Learned estimates of DFT results for real and hypothetical materials (not calculations):

Task: estimate the ML-HSE result for chlorine incorporated on the oxygen sublattice in CuInW₂O₈ (space group C2/c) (remark: further charges may be stable).
Answer: transition level ε(0/+1) measured from the VBM 0.98 eV

Q: What does ML-r²SCAN give for Ni₂AgZn₈ (space group Cmmm)?
A: The Drude plasma energy ħΩ_p is 6.68 eV.